Machine-learning estimates for possibly hypothetical materials (not first-principles results).

Within ML-hybrid DFT (HSE06), Pb₁₅TaS₂₄ (P1, triclinic) is found to have an estimated band gap Eg of 0.70 eV.
CsCuRuS₄ (P2₁2₁2, orthorhombic) was studied in ML-DFT (r2SCAN), where its high-frequency dielectric constant ε∞ (r2SCAN) equals 8.4.